Machine-learning estimates, not calculations

Calculations on Ba₅Ta₄O₁₅(0001) [P3̄m1]/CsF(100) [Fm3̄m] with ML-estimated r2SCAN+rVV10 yield a work of separation per unit area of 0.58 J/m². Calculations on Ba₃P₂O₈(0001) [R3̄m]/Sb₂Te₃(0001) [R3̄m] with ML-estimated r2SCAN+rVV10 yield a work of separation per unit area of 0.25 J/m². Calculations on Ta₄AlC₃(0001) [P6₃/mmc]/Hf₂S(101̄0) [P6₃/mmc] with ML-estimated r2SCAN+rVV10 yield a work of separation per unit area of 3.32 J/m². Calculations on ScSe(100) [Fm3̄m]/Nb₂Se(001) [C2/m] with ML-estimated r2SCAN+rVV10 yield a work of separation per unit area of 0.88 J/m². With ML-estimated r2SCAN+rVV10, we obtain for Ni(111) [Fm3̄m]/BiNbO₄(110) [Pnna] (remark: this method failed a lab check: work of separation) a work of separation per unit area of 1.55 J/m². With ML-estimated r2SCAN+rVV10, we obtain for SrF₂(110) [Fm3̄m]/HfS₃(001) [P2₁/m] a work of separation per unit area of 0.26 J/m². Calculations on Tc(101̄0) [P6₃/mmc]/B₆O(101̄1) [R3̄m] with ML-estimated r2SCAN+rVV10 (remark: this method failed a lab check: work of separation) yield a work of separation per unit area of 3.88 J/m². With ML-estimated r2SCAN+rVV10, we obtain for MgB₂(101̄1) [P6/mmm]/Pd₃S(001) [Cmcm] a work of separation per unit area of 2.68 J/m². With ML-estimated r2SCAN+rVV10, we obtain for NbIr₃(111) [Pm3̄m]/La₂Pd₂O₅(110) [P4₂/m] (remark: this method failed a lab check: work of separation) a work of separation per unit area of 2.07 J/m². With ML-estimated r2SCAN+rVV10, we obtain for Pb₂ZrTiO₆(110) [I4mm] [perovskite (100)]/Mg₃NF₃(100) [Pm3̄m] a work of separation per unit area of 2.82 J/m². Calculations on ScPt(110) [Pm3̄m]/HfGeTe₄(010) [Cmc2₁] with ML-estimated r2SCAN+rVV10 (remark: this method failed a lab check: work of separation) yield a work of separation per unit area of 0.98 J/m². Calculations on CaPtF₆(112̄0) [R3̄]/CaPdF₆(112̄0) [R3̄] with ML-estimated r2SCAN+rVV10 yield a work of separation per unit area of 1.2 J/m². With ML-estimated r2SCAN+rVV10, we obtain for Ga(010) in contact with BaO-ended BaTiO₃(001) (cubic perovskite structure) (remark: this method failed a lab check: a work of adhesion's change between two substrates) an interface separation energy of 0.59 J/m². Calculations on Cmcm NiB(010) on P-43m Cu3NbSe4(100) with ML-estimated r2SCAN+rVV10 (remark: this method failed a lab check: work of separation) yield a work of separation per unit area of 1.05 J/m². With ML-estimated r2SCAN+rVV10, we obtain for PdSi(011) [Pnma]/Os(0001) [P6₃/mmc] a work of separation per unit area of 3.69 J/m². Calculations on AlGa₃N₄(010) [Cm] [wurtzite (11-20)]/ZnSnF₆(011̄2) [R3̄] with ML-estimated r2SCAN+rVV10 yield a work of separation per unit area of 1.12 J/m².